Estimates, from a fitted model

# ML-estimated c lattice parameter [Å]; ML-estimated θ_D [K]; ML-estimated atomic volume [Å³ per atom]
NiInLi4 (space group P6/mmm, #191): 6.12 280 16.12
TiK2Br6O18 (space group R-3): 12.19 250 15.52
Li2SrNb4O12 (space group P4/nbm): 12.28 470 12.10
GaSrPO (space group P4/nmm): 10.51 370 19.49
YGaSi0.8Ni3.2 (space group P6/mmm, #191): 5.03 420 14.51
SiFeCePbO6 (space group P4mm, #99): 8.29 360 13.54
KFe2Se2 (space group I4/mmm): 14.24 210 21.6
Al67Cu21.13W11.87 (space group I4/mmm, #139): 11.88 470 15.14
Cr0.93V0.07O2 (space group P4_2/mnm, #136): 3.864 710 9.52
K2PbS2O7.9Se0.1 (space group R-3m, #166): 20.39 300 14.17
ErMgAsO (space group P4/nmm): 11.04 350 17.68
La0.7Y0.25Eu0.05Sc0.54Al0.46O3 (space group R-3c): 12.95 530 12.38
SrNi0.4Co0.6Ge (space group P-6m2, #187): 8.02 260 22.4
Fe0.17Sn0.83Se (space group R3m, #160): 11.47 190 25.6
Fe0.97Ni0.03Se (space group P4/nmm, #129): 6.07 200 19.49
Zn2Al4Te (space group I4/mmm, #139): 10.40 290 20.2
BiOI0.97Cl0.03 (space group P4/nmm, #129): 9.05 150 24.3
Ho2Ti2Pb (space group P4/mbm): 4.634 230 23.5
As2CsNbO8 (space group P-3, #147): 10.09 280 17.02
Ca0.05Ba0.95La2MnS5 (space group I4/mcm): 14.11 260 24.4
ZnTl10Rb8 (space group P4/nnc, #126): 12.88 110 41.1
KCo0.2Ru1.8P2 (space group I4/mmm, #139): 14.16 280 19.74
Na2CdTe2O6 (space group R-3m, #166): 13.41 270 15.41
Pb2KBr5 (space group I4/mcm, #140): 14.16 120 31.5